Estimated by a model fitted to DFT

Calculations on L-Mg2NF(001)/cubic GeTe(110) with ML-r²SCAN+rVV10 yield a work of separation of 0.5 J/m².